| crystal | symmetry | case | theory | remark | result |
|---|---|---|---|---|---|
| triiron nitride (Fe3N) | Fm-3m, cubic | (111)-oriented surface | ML-DFT (r2SCAN) | - | work function 5.1 eV |
| YxBi1−xScO3 (x = 0.5)/SrSnO3 interface grown on AgTaO3(001) | - | - | an ML model of a dielectric-dependent hybrid+SOC | this method failed a lab check | electron barrier from the first layer into the second -1.3 eV |
| InxGa1−xAs (x = 0.4375)/In0.1875Al0.8125As0.6875Sb0.3125 interface grown on InP(001) | - | - | ML-HSE06+SOC | this method failed a lab check | electron barrier from the first layer into the second 0.9 eV |
| CaAgBiF6 | Amm2, orthorhombic | - | ML-DFT (r2SCAN) | - | hole mass 11 m_e |
| Nb2In6TeO9 | Imm2, orthorhombic | neutral O vacancy, O-rich conditions | ML-DFT (r2SCAN) | - | defect formation energy 4.1 eV |
| face-centered cubic terbium | - | Cu at infinite dilution | ML-DFT (r2SCAN) | - | heat of solution from its element 0.4 eV |
| NbIr deposited on InP (001) | - | - | ML-r²SCAN with HSE06 band edges | this method failed a lab check | electron barrier 0.3 eV |
| TlSb3S5 | P2_1/c, monoclinic | substitutional O impurity at the Sb site | ML-DD-RSH-CAM | further charges may be stable | transition level above valence band (+1/0) 0.8 eV |